Approximate values from a learned model for real and hypothetical materials:

We ran ML-r2SCAN meta-GGA on the (11-1) surface plane of LaAl7In2As10 in P21/c and found that its E_vac − E_VBM is 5.19 eV.
We ran ML-HSE06 hybrid DFT on Pm_La in La5O2NSe4 in C2/m (remark: further charges may be stable; 4f levels left out) and found that its (+1/0) level relative to the valence band maximum is 0.12 eV.
When the (211) surface plane of PtSi9O20 in I-4 is calculated with ML-r2SCAN meta-GGA, the E_ads of H2O (r2SCAN) is -1.95 eV.
When the HfO2–largely disordered La3Ta interface is calculated with ML-r2SCAN meta-GGA (remark: a learned potential made the glass), the ideal work of separation with unrelaxed surfaces is 3.59 J/m².